Estimates from a network trained on simulations for possibly hypothetical materials (not calculations):

When La2Pt2InBi (P3m1) is calculated with ML-r²SCAN, the K0 is 84 GPa.
We ran ML-r2SCAN+rVV10 on Hg2Cd3Se5 (Cmc21) and found that its K0 is 53 GPa.
We ran ML-r²SCAN on MgV4Se8 (C2/m) and found that its K0 is 48.6 GPa.
When CuCo2Pd6 (Fmmm, No. 69) is calculated with ML-r²SCAN, the K0 is 181 GPa.